Surrogate-model predictions

hexagonal CdS(10-10) on top of AgBr(100) by ML-estimated r2SCAN+rVV10 => interface separation energy 0.6 J m-2